{"compound": "interface between Ir(001) and LaOBr(001)", "method": "ML-r2SCAN+rVV10 with HSE06 band edges", "electron barrier [eV]": 1.93}
{"compound": "Ag(001) on KTaO3(110) (cubic perovskite structure)", "method": "ML-r2SCAN+rVV10 with HSE06 band edges", "electron barrier [eV]": -0.40}
{"compound": "interface between Bi(0001) and ZnO(10−10)", "method": "ML-r2SCAN+rVV10 with HSE06 band edges", "electron barrier [eV]": 0.30}
{"compound": "interface between W(110) and SnO₂(101)", "method": "ML-r2SCAN+rVV10 with HSE06 band edges", "electron barrier [eV]": -0.28}
{"compound": "K(110) on LaAlO3(10−14) (rhombohedral perovskite structure)", "method": "ML-r2SCAN+rVV10 with HSE06 band edges", "electron barrier [eV]": 0.49}
{"compound": "interface between Tl(0001) and Sc₂O₃(110)", "method": "ML-r2SCAN+rVV10 with HSE06 band edges", "electron barrier [eV]": 2.16}
{"compound": "interface between RuAl(110) and ZnWO₄(010)", "method": "ML-r2SCAN+rVV10 with HSE06 band edges", "electron barrier [eV]": 0.50}
{"compound": "interface between Bi(0001) and CaTiO₃(001)", "method": "ML-r2SCAN+rVV10 with HSE06 band edges", "electron barrier [eV]": 0.67}
{"compound": "interface between Cu(001) and Y₂Si₂O₇(110)", "method": "ML-r2SCAN+rVV10 with HSE06 band edges", "electron barrier [eV]": 2.38}
{"compound": "interface between Pt(001) and LaInO₃(100)", "method": "ML-r2SCAN+rVV10 with HSE06 band edges", "electron barrier [eV]": 2.04}
{"compound": "Ce(001) on Ti-ended PbTiO3(100) (tetragonal perovskite structure)", "method": "ML-r2SCAN+rVV10 with HSE06 band edges", "electron barrier [eV]": 0.21}
{"compound": "interface between Au(111) and SnO(001)", "method": "ML-r2SCAN+rVV10 with HSE06 band edges", "electron barrier [eV]": -0.30}
{"compound": "interface between Pb(001) and Li₂CO₃(001)", "method": "ML-r2SCAN+rVV10 with HSE06 band edges", "electron barrier [eV]": 3.48}
{"compound": "interface between Ti(0001) and Al-terminated LiAlO₂(101)", "method": "ML-r2SCAN+rVV10 with HSE06 band edges", "electron barrier [eV]": 2.33}
{"compound": "Pd(111) on Al2O3(0001) (corundum structure)", "method": "ML-r2SCAN+rVV10 with HSE06 band edges", "electron barrier [eV]": 5.82}
{"compound": "interface between Ag(111) and Si-terminated La₂SiO₅(010)", "method": "ML-r2SCAN+rVV10 with HSE06 band edges", "electron barrier [eV]": 2.43}
{"compound": "Au(001) on LaScO3(010) (orthorhombic perovskite structure)", "method": "ML-r2SCAN+rVV10 with HSE06 band edges", "electron barrier [eV]": 3.88}
{"compound": "Sb(0001) on LaGaO3(120) (orthorhombic perovskite structure)", "method": "ML-r2SCAN+rVV10 with HSE06 band edges", "electron barrier [eV]": 2.41}
{"compound": "interface between Os(0001) and SnO(001)", "method": "ML-r2SCAN+rVV10 with HSE06 band edges", "electron barrier [eV]": -0.11}
{"compound": "interface between Sn(100) and AlPO₄(10−12)", "method": "ML-r2SCAN+rVV10 with HSE06 band edges", "electron barrier [eV]": 2.65}
{"compound": "interface between Al₃Sc(111) and YVO₄(110)", "method": "ML-r2SCAN+rVV10 with HSE06 band edges", "electron barrier [eV]": 0.28}
{"compound": "interface between Pb(001) and ZnF₂(110)", "method": "ML-r2SCAN+rVV10 with HSE06 band edges", "electron barrier [eV]": 0.67}
{"compound": "interface between Sb(0001) and LaAlO₃(10−10)", "method": "ML-r2SCAN+rVV10 with HSE06 band edges", "electron barrier [eV]": 2.23}
{"compound": "interface between Sr(001) and rutile-type GeO₂(100)", "method": "ML-r2SCAN+rVV10 with HSE06 band edges", "electron barrier [eV]": -0.22}
{"compound": "interface between Pb(111) and Al-terminated LiAlO₂(101)", "method": "ML-r2SCAN+rVV10 with HSE06 band edges", "electron barrier [eV]": 2.91}
{"compound": "interface between TiAl(101) and BaWO₄(001)", "method": "ML-r2SCAN+rVV10 with HSE06 band edges", "electron barrier [eV]": 1.36}
{"compound": "interface between Ga(010) and KCl(110)", "method": "ML-r2SCAN+rVV10 with HSE06 band edges", "electron barrier [eV]": 2.83}
{"compound": "interface between Cu(001) and LiF(110)", "method": "ML-r2SCAN+rVV10 with HSE06 band edges", "electron barrier [eV]": 5.94}
{"compound": "interface between Na(110) and corundum-type In₂O₃(01−12)", "method": "ML-r2SCAN+rVV10 with HSE06 band edges", "electron barrier [eV]": -0.60}
{"compound": "interface between CuAu(101) and PbO(001)", "method": "ML-r2SCAN+rVV10 with HSE06 band edges", "electron barrier [eV]": 0.88}
{"compound": "interface between Au(001) and CaWO₄(112)", "method": "ML-r2SCAN+rVV10 with HSE06 band edges", "electron barrier [eV]": 1.97}
{"compound": "Mo(110) on CaCO3(10−14) (calcite structure)", "method": "ML-r2SCAN+rVV10 with HSE06 band edges", "electron barrier [eV]": 3.02}